| compound | symmetry | theory | ρ·λ [×10⁻¹⁶ Ω m²] |
|---|---|---|---|
| La2Ni5B4 | C2, No. 5 | ML-r²SCAN | 22.0 |
| Hf8Ti8Fe3Ni3Pt2 | P63/mmc | ML-r²SCAN | 23.7 |